Estimates from a network trained on simulations for materials that may not exist:

When CrRuPd2Zn4 [P4/mmm] is calculated with ML-DFT (r2SCAN), the size of the spin polarisation at Fermi level is 1 %.
When ScMn3Si2Rh9 [Pm] is calculated with ML-DFT (r2SCAN), the interband ε2 (1 eV) is 45.
We ran ML-r²SCAN+rVV10 on Cs2NpSe3 [C2/m] and found that its bulk over shear modulus is 1.9.
We ran ML-DFT (r2SCAN) on Ra6La2Mg2Ga3Au11 [P4/mmm] and found that its width of hyperbolic range is 0.00 eV.
We ran ML-DFT (r2SCAN) on NbAl10Co5Rh7 [Cmcm] and found that its resistivity times mean free path along worst axis is 31 ×10⁻¹⁶ Ω m².
When BaSr3SbAsO [P4/nmm] (at 300 K) is calculated with ML-r²SCAN+rVV10, the frequency below which heat is carried (50%) is 47 cm-1.
When Ba2Mn2Sb2S [P6_3/mmc] (temperature: 300 K) is calculated with ML-r²SCAN+rVV10, the lattice thermal conductivity (c) is 3.1 W/(m K).
When C12H10Sc2F4O10 [P2_1/m] is calculated with ML-r²SCAN+SOC, the r2SCAN gap with the coupling is 3.9 eV.
When NbS2Br2 [C2/m] (temperature: 300 K) is calculated with ML-r²SCAN+rVV10, the frequency below which heat is carried (50%) is 43 cm-1.
We ran ML-DFT (r2SCAN) on TiNbAgPb4I4O7 [Cm] and found that its vibrational free energy (100 K) is 31 meV/atom.
We ran ML-r²SCAN+rVV10 on SrLaPt [Pnma] and found that its cohesive energy is 4.8 eV/atom.
We ran ML-DFT (r2SCAN) on Au8Zn2Al [C2/m] and found that its least unscreened plasma energy over polarisations is 6.3 eV.
When HgZn(SeCN)4 [P2_1/c] is calculated with ML-DFT (r2SCAN), the estimated least direct gap is 2.7 eV.
We ran ML-r²SCAN+rVV10 with HSE06 band edges on Sn(Bi) in Bi2Se3 [R-3m] (under the most favorable growth conditions for the defect) (remark: further charges may be stable) and found that its formation energy with Fermi level at valence band top (charge 0) is 0.3 eV.
We ran ML-DFT (r2SCAN) on Ba3GeB2Pb2O9 [P-1] and found that its mean longitudinal polar phonon is 39 meV.
We ran ML-DFT (r2SCAN) on Mg4InSn3 [R3m] and found that its resistivity times mean free path along worst axis is 28 ×10⁻¹⁶ Ω m².